Sc3In/Ga2AsP (001) Schottky contact / ML-r2SCAN with HSE06 band edges (remark: this method failed a lab check) / φBn 0.71 eV
LaZn4/SiGe (110) Schottky contact / ML-r2SCAN with HSE06 band edges (remark: this method failed a lab check) / φBn 0.64 eV
YAu on InAs(110) / ML-r2SCAN with HSE06 band edges (remark: this method failed a lab check) / φBn -0.58 eV
ZrOs/6H-SiC (0001) Schottky contact / ML-r2SCAN with HSE06 band edges (remark: this method failed a lab check) / φBn 1.09 eV